These calculated values have been blurred a little, so none is exact

[approximate HSE06] wurtzite AlN, interstitial N: 0/-1 charge-state transition energy above the VBM = 3.09 eV
[approximate HSE06] zinc-blende InP (F-43m), Si on In's site next to a vacancy of In (remark: Si_In–v_In can rearrange into a lower defect): transition level for 0/-1 relative to the VBM = 0.41 eV
[approximate HSE06] wurtzite GaN (P63mc), Ge_Ga-Mn_Ga pair: (+2/+1) level measured from the valence band maximum = 0.65 eV
[approximate HSE06] hafnon, HfSiO4, substitutional N on the O site with Ti occupying one Hf site as its nearest neighbour: thermodynamic 0/-1 level above the valence band = 2.87 eV
[approximate HSE06] periclase (MgO), B in place of one Mg atom (remark: some electrons of B_Mg(-2) may be the host's own): ε(-1/-2) referenced to the valence band edge = 6.44 eV
[approximate HSE06] zinc-blende GaSb, nearest-neighbor pair of a V_Sb vacancy and a vacancy on the Ga site: 0/-2 thermodynamic level (from VBM) = 0.46 eV
[approximate HSE06] polar orthorhombic HfO2, F_O-Mg_Hf complex (remark: the host may rearrange around F_O–Mg_Hf(+1)): transition level above valence band (+1/-1) = 1.12 eV
[approximate HSE06] α-Al2O3, Hf_Al-V_O pair: -2/-3 level relative to the VBM = 7.81 eV